Rough figures, taken from calculations and perturbed at random

| compound | symmetry | system | functional | remark | result |
|---|---|---|---|---|---|
| α-quartz SiO2 | P3221 | Hf on Si's site next to interstitial O | approximate HSE06 hybrid DFT | - | association energy (n-type limit, EF = Ec, isolated defects minus complex) 1.3 eV |
| anatase TiO2 | I41/amd | vacancy of O next to interstitial H | approximate HSE06 hybrid DFT | the atom fills the vacancy | association energy (n-type limit, EF = Ec, isolated defects minus complex) 0.83 eV |
| 4H-SiC | P63mc | C on Si's site next to Mg on Si's site | approximate HSE06 hybrid DFT | - | association energy (C_Si× + Mg_Si• → (C_Si–Mg_Si)•, isolated defects minus complex) 0.71 eV |
| monoclinic InGaZnO4 (IGZO) | P2/m | Mg on the Zn site next to N on the O site, ordered alloy phase | approximate HSE06 hybrid DFT | - | association energy (neutral pair from neutral constituents, isolated defects minus complex) -0.27 eV |
| zircon (ZrSiO4) | - | N on the O site next to P on the Si site | approximate HSE06 hybrid DFT | - | association energy (neutral pair from neutral constituents, isolated defects minus complex) 4.76 eV |
| wurtzite gallium(III) nitride | P6_3mc | Ge on the Ga site next to Zn on the Ga site | approximate HSE06 hybrid DFT | - | association energy (Ge_Ga• + Zn_Ga′ → (Ge_Ga–Zn_Ga)×, isolated defects minus complex) 0.64 eV |
| cubic scandia | Ia-3 | Si on the Sc site next to Zr on the Sc site | approximate HSE06 hybrid DFT | - | association energy (Si_Sc′ + Zr_Sc× → (Si_Sc–Zr_Sc)′, isolated defects minus complex) 0.38 eV |
| 2H-molybdenum disulphide | - | N on the S site next to W on the Mo site | approximate HSE06 hybrid DFT | - | association energy (N_S× + W_Mo× → (N_S–W_Mo)×, isolated defects minus complex) -0.19 eV |